Estimated by a model fitted to DFT

Formula, Space group, System, Functional, Remark, Result
monoclinic HfO2, -, Fe_i interstitial beside sulfur at an oxygen site, ML-HSE06, -, binding energy (positive if they attract) (S_O(0) + Fe_i(+2) → S_O–Fe_i(+2)) 0.68 eV
wurtzite ZnO, P63mc, Na_Zn substitutional defect with a single Cu interstitial as its nearest neighbour, ML-HSE06, shallow levels aren't counted, transition level above valence band (+1/0) 1.5 eV
CaF2, Fm-3m, first-neighbour pair formed by In substituting for Ca and the N_i defect, ML-estimated HSE06, -, binding energy (positive if they attract) (Fermi level at the conduction band's bottom) -0.05 eV
diamond, -, Be_C-Be_C complex, ML-predicted HSE06, -, binding energy (Fermi level at the conduction band's bottom) -4.55 eV
monoclinic ZrO2, P21/c, Sc-on-Zr substitution directly beside Sn substituting for Zr, estimated HSE06, -, binding energy at E_F = mid-gap 0.05 eV
CuAu-I ordered InGaAs2, -, "nearest-neighbor pair of interstitial Co and Be on the Ga site, an ordered alloy", estimated HSE06, -, binding energy (positive if they attract) (Fermi level at the valence band's top) 0.85 eV
4H-SiC, -, "Zn replacing a C atom next to an extra, interstitial N atom", ML-HSE06, -, energy released by the reaction Zn_C(-2) + N_i(-1) → Zn_C–N_i(-3) -0.79 eV
BAs, -, "vacancy-mediated Be_B (V_B partner) with charge +2, zinc-blende", surrogate r2SCAN, -, migration enthalpy 3.13 eV
antiferrodistortive SrTiO3, -, boron substituting for titanium paired with nitrogen substituting for oxygen, surrogate HSE06, -, "complex binding energy, B_Ti(-1) + N_O(+5) → B_Ti–N_O(+4) 2.2 eV"
theta-Al2O3, -, Al atom at an interstitial site beside P replacing an Al atom, estimated HSE06, shallow levels aren't counted, +2/+1 level relative to the VBM 3.97 eV
wurtzite GaN, P63mc, Cd on Ga's site next to interstitial N, ML-HSE06, shallow levels aren't counted, ε(+1/0) − E_V 0.96 eV
zinc-blende GaP, F-43m, nearest-neighbor pair of a vacant P site and Be in place of one Ga atom, estimated HSE06, shallow levels aren't counted, ε(+2/0) above the valence band maximum 0.48 eV
hexagonal La2O3, P-3m1, C-on-O substitution with S occupying one O site as its nearest neighbour, ML-estimated HSE06, -, fixed-charge binding energy (q = +6) 1.38 eV
ZnTe, F-43m, nearest-neighbor pair of Cd at a Zn site and As in place of one Te atom, surrogate HSE06, shallow levels aren't counted, 0/-1 transition level relative to the CBM (downward) 2.06 eV
bulk 2H-MoS2, -, Al on Mo's site next to Ta on Mo's site, ML-estimated HSE06, shallow levels aren't counted, transition level above valence band (-2/-3) 0.94 eV
alpha-quartz SiO2, P3221, nearest-neighbour configuration of the C_O substitutional defect and Be at a site normally held by Si, ML-predicted HSE06, -, binding energy of the +2 complex 7.44 eV
alpha-Ge, -, Al_Ge-Co_Ge pair, surrogate HSE06, -, binding energy when E_F lies at mid-gap 0.14 eV
InGaZnO4, P2/m, "interstitial B diffusion, ordered crystalline, charge +1", ML-r2SCAN, -, migration energy 1.26 eV
Si-I, -, interstitial Ni atom next to a single F interstitial, estimated HSE06, -, defect-pair binding energy for F_i(-1) + Ni_i(0) → F_i–Ni_i(-1) 0.36 eV
c-BN, -, Fe occupying one B site directly beside the B monovacancy, surrogate HSE06, -, complex binding energy for total charge +1 1.54 eV
β-Ga2O3, -, C on O's site next to Mo on Ga's site, estimated HSE06, -, complex binding energy for total charge 0 0.9 eV
zinc-blende GaAs, -, Na_Ga substitutional defect next to the Fe_Ga substitutional defect, ML-estimated HSE06, -, charge-neutral pair binding energy 0.36 eV
zinc-blende InP, F-43m, empty In lattice site in the first coordination shell of Cu on the In sublattice, ML-estimated HSE06, shallow levels aren't counted, location of ε(-3/-4) above the valence band edge 1.28 eV
rhombohedral LaAlO3, -, C at an interstitial site and a single La vacancy side by side, estimated HSE06, -, binding energy for E_F pinned at mid-gap 3.84 eV